Estimates for ideal, clean interfaces

With surrogate r2SCAN+rVV10, we obtain for orthorhombic CoB(210) grown on tetragonal BiOBr(001) (remark: this method failed a lab check: work of separation) an ideal work of separation of 0.46 J m-2.
With surrogate r2SCAN+rVV10, we obtain for cubic Co2MnSi(111) grown on fcc Pd(111) an ideal work of separation of 4.22 J m-2.
Calculations on tetragonal Ti5Si4(100) grown on hexagonal WN(10-12) with surrogate r2SCAN+rVV10 yield an ideal work of separation of 4.55 J m-2.
Calculations on cubic TiW(111) [bcc (111)] grown on MAX-phase Ti2AlN(0001) with surrogate r2SCAN+rVV10 yield an ideal work of separation of 4.58 J m-2.
Calculations on hexagonal WC(10-10) grown on orthorhombic AgCu2PS4(010) with surrogate r2SCAN+rVV10 (remark: this method failed a lab check: work of separation) yield an ideal work of separation of 1.13 J m-2.
With surrogate r2SCAN+rVV10, we obtain for hexagonal MoN(11-20) grown on cubic GaP(110) (remark: this method failed a lab check: work of separation) an ideal work of separation of 1.9 J m-2.
With surrogate r2SCAN+rVV10, we obtain for cubic NiMnSb(100) grown on orthorhombic YSi(111) an ideal work of separation of 2.49 J m-2.
Calculations on hexagonal MoC(11-20) grown on cubic YZn(110) with surrogate r2SCAN+rVV10 yield an ideal work of separation of 3.83 J m-2.
With surrogate r2SCAN+rVV10, we obtain for I-43d Y2C3(110) on P-4m2 AlInAs2(100) [zincblende (110)] (remark: this method failed a lab check: work of separation) an ideal work of separation of 1.86 J m-2.
With surrogate r2SCAN+rVV10, we obtain for pyrite-type CuS2(100) grown on cubic ScS(100) an ideal work of separation of 2 J m-2.
Calculations on hexagonal V2AlC(0001) grown on tetragonal Sn(100) with surrogate r2SCAN+rVV10 yield an ideal work of separation of 3.28 J m-2.
Calculations on P63mc ZnS(0001)B on Pmn21 Ag3PS4(010) with surrogate r2SCAN+rVV10 yield an ideal work of separation of 0.36 J m-2.
Calculations on D03 LaMg3(110) grown on η′-Cu6Sn5(001) with surrogate r2SCAN+rVV10 yield an ideal work of separation of 2.11 J m-2.
Calculations on cubic LuRh2(110) grown on rhombohedral LiPb(10-11) with surrogate r2SCAN+rVV10 yield an ideal work of separation of 2.58 J m-2.
With surrogate r2SCAN+rVV10, we obtain for P63/mcm Nb5N6(0001) on Fm-3m Cs2GeF6(111) (remark: this method failed a lab check: work of separation) an ideal work of separation of 0.81 J m-2.
With surrogate r2SCAN+rVV10, we obtain for α-Ta(110) grown on orthorhombic BeSiN2(100) (remark: this method failed a lab check: work of separation) an ideal work of separation of 3.26 J m-2.
Calculations on P63/mcm Ti5Si3(0001) on P-3m1 SrMg2N2(0001) with surrogate r2SCAN+rVV10 (remark: this method failed a lab check: work of separation) yield an ideal work of separation of 2.35 J m-2.
Calculations on I4/mcm W5Si3(110) on Pbcm PbO(100) with surrogate r2SCAN+rVV10 (remark: this method failed a lab check: work of separation) yield an ideal work of separation of 0.81 J m-2.
Calculations on TiSi2(010) (Cmcm) grown on cubic LaPd3(110) with surrogate r2SCAN+rVV10 yield an ideal work of separation of 3.4 J m-2.
With surrogate r2SCAN+rVV10, we obtain for cubic YMg(110) grown on cubic Laves phase HfMo2(111) an ideal work of separation of 3.47 J m-2.
With surrogate r2SCAN+rVV10, we obtain for B2 YAg(100) grown on TaN(10-11) (P-62m) an ideal work of separation of 3.18 J m-2.
With surrogate r2SCAN+rVV10, we obtain for Fm-3m Cu(111) on Im-3m Nb(100) an ideal work of separation of 3.45 J m-2.
Calculations on orthorhombic Pd2B(101) grown on tetragonal MoO2(100) with surrogate r2SCAN+rVV10 yield an ideal work of separation of 1.98 J m-2.
With surrogate r2SCAN+rVV10, we obtain for cubic PtAl(111) grown on hexagonal LiPd(0001) an ideal work of separation of 2.79 J m-2.
With surrogate r2SCAN+rVV10, we obtain for cubic TaN(100) grown on hexagonal PtSn(10-10) an ideal work of separation of 1.4 J m-2.
Calculations on orthorhombic antiperovskite Sr3SiO(100) grown on tetragonal BaTe2(112) with surrogate r2SCAN+rVV10 yield an ideal work of separation of 1.18 J m-2.
With surrogate r2SCAN+rVV10, we obtain for I4/mmm TiAl3(001) on F-43m InP(100) (remark: this method failed a lab check: work of separation) an ideal work of separation of 2.81 J m-2.
Calculations on fcc Au(110) grown on cubic Mo3Ga(110) with surrogate r2SCAN+rVV10 yield an ideal work of separation of 4.05 J m-2.
With surrogate r2SCAN+rVV10, we obtain for 1:2 ordered perovskite Ba3MgNb2O9(01-11) grown on hexagonal MoSe2(0001) an ideal work of separation of 0.5 J m-2.
Calculations on RuAl(110) deposited on BaO(001) with surrogate r2SCAN+rVV10 (remark: this method failed a lab check: a work of adhesion's change between two substrates) yield an ideal work of separation of 0.92 J m-2.
With surrogate r2SCAN+rVV10, we obtain for Ni(001) deposited on LaPO4(010) (remark: this method failed a lab check: a work of adhesion's change between two substrates) an ideal work of separation of 0.81 J m-2.
With surrogate r2SCAN+rVV10, we obtain for R-3c PrAlO3(01-12) on P4/nmm TmOI(001) an ideal work of separation of 0.7 J m-2.